Estimated by a model fitted to DFT

| Compound | Symmetry | System | Theory | Remark | Result |
|---|---|---|---|---|---|
| diamond-cubic Ge | Fd-3m | one Cr atom in an interstitial position in the first coordination shell of the As-on-Ge substitution | ML-HSE06 | shallow levels aren't counted | (+1/0) level measured from the valence band maximum 0.72 eV |
| hafnon (HfSiO4) | - | interstitial N immediately neighbouring Ti substituting for Hf | ML-estimated HSE06 | shallow levels aren't counted | transition level for -2/-3 relative to the VBM 5.45 eV |
| m-HfO2 | - | Lu_Hf-Ni_i complex | ML-estimated HSE06 | shallow levels aren't counted | ε(+2/+1) referenced to the valence band edge 1.31 eV |
| anatase TiO2 | - | Ca replacing a Ti atom next to Cu substituting for Ti | ML-predicted HSE06 | shallow levels aren't counted | 0/-1 level relative to the VBM 1.01 eV |
| cubic CaF2 | - | In at a site normally held by Ca paired with one C atom in place of a host Ca atom at nearest-neighbour distance | surrogate HSE06 | shallow levels aren't counted | -4/-5 thermodynamic level (from VBM) 8.9 eV |
| bixbyite In2O3 | - | nearest-neighbour configuration of Y substituting for In and Sc substituting for In | estimated HSE06 | shallow levels aren't counted | transition level above valence band (+1/0) 0.39 eV |
| 3C-SiC | - | Au_Si-Be_i complex | ML-HSE06 | shallow levels aren't counted | ε(+1/0) referenced to the valence band edge 0.45 eV |
| β-Ga2O3 | - | interstitial Ga next to interstitial Ga | ML-predicted HSE06 | shallow levels aren't counted | (+6/+4) level measured from the valence band maximum 2.83 eV |